Task: estimate the ML-r2SCAN result for SrCd2O3 (No. 36).
Answer: zero-point energy (ZPE) 45.2 meV per atom

Q: What does ML-r²SCAN+U give for CaYMn2O5 (No. 129)?
A: The zero-point energy (ZPE) is 57.1 meV per atom.

Q: What does ML-r2SCAN give for Ba24La8Ag3P20Pd (No. 225)?
A: The zero-point energy (ZPE) is 21.5 meV per atom.

Task: estimate the ML-r2SCAN result for HoWSi4 (No. 55).
Answer: zero-point energy (ZPE) 46.2 meV per atom

Task: estimate the ML-r²SCAN+rVV10 result for NbPdS3 (No. 71).
Answer: zero-point energy (ZPE) 43.0 meV per atom

Q: What does ML-r2SCAN give for CaGaF5 (No. 14)?
A: The zero-point energy (ZPE) is 52.6 meV per atom.

Q: What does ML-r2SCAN give for Gd3SbO7 (No. 63)?
A: The zero-point energy (ZPE) is 60.0 meV per atom.

Task: estimate the ML-r2SCAN result for PrV2Zn3In2Ga3 (I4/mmm).
Answer: zero-point energy (ZPE) 27.4 meV per atom

Q: What does ML-r2SCAN give for ZnCu2O3 (No. 36)?
A: The zero-point energy (ZPE) is 57.9 meV per atom.

Q: What does ML-r²SCAN+U give for NiSi(BO3)2 (No. 148)?
A: The zero-point energy (ZPE) is 113 meV per atom.

Task: estimate the ML-r2SCAN result for Ba5SrGe4C2O17 (No. 154).
Answer: zero-point energy (ZPE) 73.1 meV per atom

Q: What does ML-r2SCAN give for Sc3Co4Si4 (No. 71)?
A: The zero-point energy (ZPE) is 47.1 meV per atom.

Q: What does ML-r²SCAN+rVV10 give for BaCa3Mn2Cd3As6 (Cmc21)?
A: The zero-point energy (ZPE) is 25.4 meV per atom.

Task: estimate the ML-r2SCAN result for Rb4Al3Ge3O12Cl (No. 218).
Answer: zero-point energy (ZPE) 68.4 meV per atom

Task: estimate the ML-r2SCAN result for Gd3Ta2NiW10 (No. 216).
Answer: zero-point energy (ZPE) 25.3 meV per atom

Task: estimate the ML-r²SCAN+rVV10 result for KLaGeS4 (R-3).
Answer: zero-point energy (ZPE) 34.6 meV per atom

Task: estimate the ML-r2SCAN result for PbIr3O8 (Immm).
Answer: zero-point energy (ZPE) 69.9 meV per atom

Q: What does ML-r2SCAN give for Na2Ga5Ag3O10 (No. 84)?
A: The zero-point energy (ZPE) is 60.2 meV per atom.

Task: estimate the ML-r²SCAN+rVV10 result for K2TlBiI6 (No. 65).
Answer: zero-point energy (ZPE) 12.7 meV per atom

Q: What does ML-r²SCAN+U give for NaFe(SO4)I (No. 2)?
A: The zero-point energy (ZPE) is 70.2 meV per atom.

Task: estimate the ML-r²SCAN+U result for LiCo4AlO8 (No. 216).
Answer: zero-point energy (ZPE) 88 meV per atom

Task: estimate the ML-r²SCAN+U result for CoNiTe2O4 (No. 166).
Answer: zero-point energy (ZPE) 52.9 meV per atom

Q: What does ML-r2SCAN give for RaNbO(AsO4) (No. 2)?
A: The zero-point energy (ZPE) is 61.2 meV per atom.

Task: estimate the ML-r2SCAN result for Rb2Li2GeO4 (No. 2).
Answer: zero-point energy (ZPE) 60.9 meV per atom

Task: estimate the ML-r2SCAN result for AgBSe2 (Pna21).
Answer: zero-point energy (ZPE) 43.2 meV per atom

Task: estimate the ML-r²SCAN+rVV10 result for PbCaTm4S8 (No. 160).
Answer: zero-point energy (ZPE) 32.6 meV per atom

Task: estimate the ML-r²SCAN+rVV10 result for SrMg4Se5 (No. 12).
Answer: zero-point energy (ZPE) 28.8 meV per atom

Task: estimate the ML-r2SCAN result for AgZn2TlSe4 (Pm).
Answer: zero-point energy (ZPE) 23.0 meV per atom

Q: What does ML-r2SCAN give for MgGe5Se8 (No. 216)?
A: The zero-point energy (ZPE) is 25.6 meV per atom.

Task: estimate the ML-r2SCAN result for Y3Te2 (R-3m).
Answer: zero-point energy (ZPE) 21.7 meV per atom

Q: What does ML-r²SCAN+rVV10 give for CsEuCl3 (No. 62)?
A: The zero-point energy (ZPE) is 19.1 meV per atom.

Q: What does ML-r²SCAN+rVV10 give for Ra2Bi2O2Te3 (No. 12)?
A: The zero-point energy (ZPE) is 25.4 meV per atom.